compound, symmetry, theory, plasma energy ħω_p [eV]
Zr4FeSi, "I422, #97", ML-r2SCAN, 2.3
Sc6NbCu6O21, "Imm2, #44", ML-r2SCAN, 0.9
LaMn5Be4, "P4/mmm, #123", ML-r2SCAN, 3.3
Ca8Ni2Sn2Pd4Rh, "P4/mmm, #123", ML-r2SCAN, 3.7
Ru2Ni3Ga, "R-3m, #166", ML-r2SCAN, 4.1
Mg6Ta2VFe2Ni5, "P312, #149", ML-r2SCAN, 2.2
HfTiNb6, "Cmmm, #65", ML-r2SCAN, 5.8
Zr3Ni2Ge4, "R-3m, #166", ML-r2SCAN, 2.6
Re3ZnN, P-62m, ML-r2SCAN, 4.4
ZrAg2Ir2, "C2/m, #12", ML-r2SCAN, 4.0
Sn5GeSe6, "C2/m, #12", ML-r2SCAN+rVV10, 1.0
LaAg4Mg2, I4/mmm, ML-r2SCAN, 4.5